# Approximate values from a learned model for possibly hypothetical materials

According to ML-DFT-r2SCAN, Lu4TiN5 (I4/m) has a density of 10.8 g/cc.
According to ML-DFT-r2SCAN, Cs2Mg2RhSb3S12 (P-4) has a density of 3.33 g/cc.
According to ML-DFT-HSE06, Cd3InAsSe3 (Pmm2) has a density of 5.40 g/cc.
At the ML-DFT-r2SCAN level, V12CoGe3 (Pmmm) shows a density of 7.10 g/cc.
At the ML-DFT-r2SCAN level, PdSb2 (Pnnm) shows a density of 8.13 g/cc.
According to ML-r2SCAN+U, CsBe2TcF8 (R-3) has a density of 3.63 g/cc.
At the ML-DFT-r2SCAN level, K2Zn3S4 (Ibam) shows a density of 3.25 g/cc.
According to ML-DFT-r2SCAN, Sc4RhIn3 (P4/mmm) has a density of 6.29 g/cc.
At the ML-DFT-r2SCAN level, CaRhGa4 (Pmma) shows a density of 6.47 g/cc.
According to ML-DFT-HSE06, Na2Mn3Si3O10 (C2/c) has a density of 3.46 g/cc.
At the ML-r2SCAN+rVV10 level, LuBi31O16Se31S (P4mm) shows a density of 8.44 g/cc.
At the ML-DFT-r2SCAN level, Re14SiCN4 (Cmmm) shows a density of 18.1 g/cc.